Surrogate-model predictions for known or invented materials:

Crystal & Space group & System & Method & Remark & Result \\
\hline
BaCaGa6O11 & R-3m & - & ML-r2SCAN+U & - & formation energy from the elements -2.40 eV/atom \\
orthorhombic Hg$_{2}$Li$_{3}$NaO$_{4}$ & C222 & - & ML-HSE06 & - & predicted band gap 3.42 eV \\
TbPtPb & P-62m & (20-21) surface & ML-RPBE & - & RPBE adsorption energy of H -0.38 eV \\
ScSe(100) (Fm$\bar{3}$m)/Be$_{2}$C(111) (Fm$\bar{3}$m) & - & - & ML-r2SCAN+rVV10 with HSE06 band edges & this method failed a lab check & n-type SBH 0.95 eV \\
Al$_{2}$O$_{3}$/crystalline AlW interface & - & - & ML-r2SCAN & a learned potential made the glass; this method failed a lab check & metal gate effective work function 3.88 eV \\
Fr2TlCrF6 & Fm-3m & - & ML-r2SCAN+U & - & electron effective mass m* 4.7 m₀ \\
Zn$_{2}$SnO$_{4}$(101) (Imma) [spinel (111)] on top of Ge$_{2}$Sb$_{2}$Te$_{5}$(0001) (P$\bar{3}$m1), coincidence cell 2 & - & - & ML-r2SCAN+rVV10 with HSE06 band edges & - & valence band offset of Zn$_{2}$SnO$_{4}$ with respect to Ge$_{2}$Sb$_{2}$Te$_{5}$ -1.28 eV \\
Sr5Se5S2 & C2/m & - & ML-r2SCAN & - & modulus of elasticity in shear 20.2 GPa \\